## YCe (space group C2/m)
ML-DFT-r2SCAN results
elastic constant C44: 30.7 GPa

## Al3Ba (space group Pm-3m)
ML-r2SCAN+rVV10 results
elastic constant C44: 43.8 GPa

## GdH2C2 (space group P4/mbm)
ML-DFT-r2SCAN results
elastic constant C44: 42.7 GPa

## Sr5As2OS (space group P4/mmm)
ML-r2SCAN+rVV10 results
elastic constant C44: 26.7 GPa

## MoV2Ti (space group F-43m)
ML-DFT-r2SCAN results
elastic constant C44: 42.4 GPa

## AuPSe3 (space group P42/mnm)
ML-DFT-r2SCAN results
elastic constant C44: 7.6 GPa

## K3Sr2PtO6 (space group C2/m)
ML-DFT-r2SCAN results
elastic constant C44: 34.5 GPa

## WInAl (space group P1)
ML-DFT-r2SCAN results
elastic constant C44: 60.4 GPa

## Ra6OSe3S2 (space group P2/m)
ML-r2SCAN+rVV10 results
elastic constant C44: 26.8 GPa

## AlInAg2Te4 (space group I-4)
ML-r2SCAN+rVV10 results
elastic constant C44: 20.2 GPa

## Sn3NbHf (space group I4mm)
ML-DFT-r2SCAN results
elastic constant C44: 51.8 GPa

## TiCr2B6Ru (space group P-421m)
ML-DFT-r2SCAN results
elastic constant C44: 211.7 GPa

## Cr2NiSrO8 (space group R-3)
ML-r2SCAN+U results
elastic constant C44: 37.6 GPa

## Pt3IrLa2 (space group R-3m)
ML-DFT-r2SCAN results
elastic constant C44: 50.9 GPa

## Al2Au8La (space group P-1)
ML-DFT-r2SCAN results
elastic constant C44: 30.5 GPa

## GaSm2N (space group P4/nmm)
ML-r2SCAN+rVV10 results
elastic constant C44: 44.9 GPa